A fitted model's guesses (not calculations).

[ML-r²SCAN with HSE06's shift] non-crystalline Ti0.67Nb0.33O2.17 (remark: a learned potential made the glass; this method failed a lab check): predicted Tauc bandgap E_g = 4.04 eV
[ML-r²SCAN with HSE06's shift] amorphous Mo93Sr7 oxynitride with 21% N (remark: a learned potential made the glass; this method failed a lab check): predicted Tauc bandgap E_g = 3.35 eV
[ML-r²SCAN with HSE06's shift] non-crystalline La0.67Nb0.33O1.83 (remark: a learned potential made the glass; this method failed a lab check): predicted Tauc bandgap E_g = 4.71 eV
[ML-r²SCAN with HSE06's shift] non-crystalline Si0.52Ge0.3Al0.18O1.91 (remark: a learned potential made the glass; this method failed a lab check): predicted Tauc bandgap E_g = 5.49 eV